| Crystal | Symmetry | Functional | Shear modulus [GPa] |
|---|---|---|---|
| Mg7PtMo16O32 | No. 1 | ML-r²SCAN | 43.8 |
| YZr3N4 | P63/mmc | ML-PBEsol | 158 |
| HgBeS2 | No. 122 | ML-r²SCAN | 34.5 |
| CsNp2O7 | Pm | ML-r2SCAN+U | 22.0 |
| Na2RuNbO6 | No. 14 | ML-r²SCAN | 99 |
| Mg4Mn | Imm2 | ML-r²SCAN | 25.0 |
| Ga8Cu3 | No. 12 | ML-r²SCAN | 24.6 |
| CrHfTiO6 | No. 102 | ML-r2SCAN+U | 102 |
| LiLaO3 | No. 62 | ML-r²SCAN | 50 |
| SrPd2Al5 | No. 71 | ML-r²SCAN | 49 |
| Sr4O3F2 | No. 166 | ML-r²SCAN | 42.2 |
| Ca5YCu2AgSn | No. 63 | ML-r²SCAN | 21.3 |